# Predictions of a model fitted to DFT (not calculations)

crystal; symmetry; case; theory; ionization potential (IP) [eV]
C14H10O8; C2/c; (11-3) facet; ML-r2SCAN+rVV10; 6.12